Machine-learning estimates, not calculations

formula, symmetry, case, theory, result
monoclinic HfO2, P21/c, Ba on Hf's site next to La on Hf's site, ML-predicted HSE06, binding energy (positive if they attract) (Ba_Hf(0) + La_Hf(-1) → Ba_Hf–La_Hf(-1)) 0.5 eV
ZnO, -, substitutional Na impurity at the Zn site paired with a substitutional Na impurity at the Zn site, ML-predicted HSE06, binding energy (positive if they attract) (Na_Zn(-1) + Na_Zn(-1) → Na_Zn–Na_Zn(-2)) -0.56 eV